Surrogate-model predictions

h-BN, zirconium–nitrogen defect pair (ZrB–NB)
functional: ML-predicted hybrid DFT (HSE06)
binding energy of the complex (N_{B}′ + Zr_{B}′ → (N_{B}-Zr_{B})′′, isolated defects minus complex): 2.13 eV

alpha-quartz GeO2 in P3121, complex formed by vanadium at an interstitial site and a hafnium-on-germanium substitution
functional: ML-estimated hybrid DFT (HSE06)
binding energy of the complex (neutral pair from neutral constituents, isolated defects minus complex): 0.52 eV

diamond cubic Si, complex formed by nitrogen at an interstitial site and a substitutional vanadium atom
functional: estimated hybrid DFT (HSE06)
binding energy of the complex (Fermi level in the middle of the gap, isolated defects minus complex): 1.5 eV

beta-Ga2O3, copper–tin defect pair (Cu_{i}–Sn_{Ga})
functional: ML-predicted hybrid DFT (HSE06)
binding energy of the complex (Fermi level at the host's own trapped hole's level, isolated defects minus complex): -0.85 eV

zinc-blende SiGe in F-43m, C on Si's site next to Pd on Ge's site, an ordered alloy
functional: estimated hybrid DFT (HSE06)
binding energy of the complex (Fermi level at the conduction band minimum, isolated defects minus complex): 0.3 eV

4H-SiC, oxygen–beryllium defect pair (O_{i}–Be_{i})
functional: ML-hybrid DFT (HSE06)
binding energy of the complex (Be_{i}× + O_{i}× → (Be_{i}-O_{i})×, isolated defects minus complex): 2.09 eV

monoclinic ZrO2 in P21/c, tantalum–niobium defect pair (TaZr–NbZr)
functional: surrogate hybrid DFT (HSE06)
binding energy of the complex (Nb_{Zr}′ + Ta_{Zr}• → (Nb_{Zr}-Ta_{Zr})×, isolated defects minus complex): 0.26 eV

beta-Si3N4, sulfur–boron defect pair (SN–BSi)
functional: ML-estimated hybrid DFT (HSE06)
binding energy of the complex (B_{Si}′ + S_{N}′ → (B_{Si}-S_{N})′′, isolated defects minus complex): 0.28 eV

2H-AlN, oxygen–hydrogen defect pair (O_{i}–H_{i})
functional: surrogate hybrid DFT (HSE06)
binding energy of the complex (neutral pair from neutral constituents, isolated defects minus complex): 2.04 eV

Cu2O in Pn-3m, Ge on Cu's site next to interstitial C
functional: ML-predicted hybrid DFT (HSE06)
binding energy of the complex (Ge_{Cu}• + C_{i}× → (Ge_{Cu}-C_{i})•, isolated defects minus complex): 0.65 eV

tetragonal SrTiO3 in I4/mcm, Ga on O's site next to W on Sr's site
functional: ML-estimated hybrid DFT (HSE06)
binding energy of the complex (Ga_{O}′ + W_{Sr}× → (Ga_{O}-W_{Sr})′, isolated defects minus complex): 1.39 eV

wurtzite GaN in P63mc, oxygen–oxygen defect pair (O_{i}–O_{N})
functional: ML-hybrid DFT (HSE06)
binding energy of the complex (neutral pair from neutral constituents, isolated defects minus complex): 1.36 eV

zinc-blende InP in F-43m, chlorine–molybdenum defect pair (Cl_{i}–Mo_{In})
functional: ML-hybrid DFT (HSE06)
binding energy of the complex (Mo_{In}• + Cl_{i}′ → (Mo_{In}-Cl_{i})×, isolated defects minus complex): 1.01 eV

bixbyite In2O3, calcium–silver defect pair (CaIn–AgIn)
functional: ML-hybrid DFT (HSE06)
binding energy of the complex (Ag_{In}′ + Ca_{In}′ → (Ag_{In}-Ca_{In})′′, isolated defects minus complex): -0.1 eV

zinc-blende ZnSe, oxygen–lanthanum defect pair (O_{i}–La_{Zn})
functional: ML-predicted hybrid DFT (HSE06)
binding energy of the complex (La_{Zn}• + O_{i}× → (La_{Zn}-O_{i})•, isolated defects minus complex): 0.31 eV

diamond-cubic Ge, complex formed by lithium at an interstitial site and a substitutional vanadium atom
functional: ML-predicted hybrid DFT (HSE06)
binding energy of the complex (vanadium_{Ge}• + Li_{i}• → (vanadium_{Ge}-Li_{i})••, isolated defects minus complex): -0.08 eV

cubic Y2O3 in Ia-3, iron–hafnium defect pair (Fe_{i}–Hf_{Y})
functional: ML-predicted hybrid DFT (HSE06)
binding energy of the complex (Hf_{Y}• + Fe_{i}× → (Hf_{Y}-Fe_{i})•, isolated defects minus complex): 0.23 eV

HfZrO4 in Pc, Cu on Zr's site next to Ti on Hf's site, an ordered alloy
functional: estimated hybrid DFT (HSE06)
binding energy of the complex (Cu_{Zr}′ + Ti_{Hf}× → (Cu_{Zr}-Ti_{Hf})′, isolated defects minus complex): 0.38 eV

α-BeO, iron–bromine defect pair (FeBe–BrO)
functional: ML-predicted hybrid DFT (HSE06)
binding energy of the complex (neutral pair from neutral constituents, isolated defects minus complex): 2.44 eV

alpha-Al2O3 in R-3c, W on Al's site next to interstitial Fe
functional: ML-predicted hybrid DFT (HSE06)
binding energy of the complex (W_{Al}• + Fe_{i}× → (W_{Al}-Fe_{i})•, isolated defects minus complex): 1.05 eV

2H-WSe2 in P63/mmc, germanium–bromine defect pair (GeW–BrSe)
functional: ML-hybrid DFT (HSE06)
binding energy of the complex (neutral pair from neutral constituents, isolated defects minus complex): 1.63 eV

ZnTe in F-43m, Mn on Zn's site next to interstitial C
functional: estimated hybrid DFT (HSE06)
binding energy of the complex (neutral pair from neutral constituents, isolated defects minus complex): 0.6 eV

CuAu-I ordered In0.5Ga0.5As, hydrogen–calcium defect pair (H_{i}–Ca_{Ga}), compositionally ordered alloy
functional: ML-predicted hybrid DFT (HSE06)
binding energy of the complex (Ca_{Ga}′ + H_{i}• → (Ca_{Ga}-H_{i})×, isolated defects minus complex): 0.66 eV

zinc-blende GaAs, nitrogen–sodium defect pair (N_{i}–Na_{Ga})
functional: surrogate hybrid DFT (HSE06)
binding energy of the complex (Fermi level in the middle of the gap, isolated defects minus complex): 0.84 eV

C in Fd-3m, Al on C's site next to interstitial Cr
functional: surrogate hybrid DFT (HSE06)
binding energy of the complex (Al_{C}′ + Cr_{i}× → (Al_{C}-Cr_{i})′, isolated defects minus complex): 1.22 eV

monoclinic HfO2 in P21/c, Hf on O's site next to interstitial H
functional: ML-hybrid DFT (HSE06)
binding energy of the complex (Hf_{O}•••• + H_{i}• → (Hf_{O}-H_{i})•••••, isolated defects minus complex): -0.14 eV

ceria (CeO2), boron–boron defect pair (BCe–BCe)
functional: ML-hybrid DFT (HSE06)
binding energy of the complex (B_{Ce}• + B_{Ce}• → (B_{Ce}-B_{Ce})••, isolated defects minus complex): 1.54 eV

InGaZnO4 in P2/m, niobium–potassium defect pair (NbIn–KIn), compositionally ordered alloy
functional: surrogate hybrid DFT (HSE06)
binding energy of the complex (Fermi level at the conduction band minimum, isolated defects minus complex): 1.52 eV

rhombohedral LaAlO3, manganese–carbon defect pair (MnLa–CAl)
functional: ML-hybrid DFT (HSE06)
binding energy of the complex (C_{Al}′ + Mn_{La}′′ → (C_{Al}-Mn_{La})′′′, isolated defects minus complex): 0.94 eV

zinc-blende GaP, chromium–tungsten defect pair (Cr_{i}–W_{Ga})
functional: ML-estimated hybrid DFT (HSE06)
binding energy of the complex (neutral pair from neutral constituents, isolated defects minus complex): 0.93 eV

rock-salt MgO, vacancy–carbon defect pair (VO–CO)
functional: ML-hybrid DFT (HSE06)
binding energy of the complex (C_{O}•• + Vac_{O}•• → (C_{O}-Vac_{O})••••, isolated defects minus complex): -0.6 eV